| Crystal | Space group | Theory | Electronic contribution to the dielectric constant |
|---|---|---|---|
| AlB4O6N | F-43m, No. 216 | ML-hybrid DFT (HSE06) | 3.15 |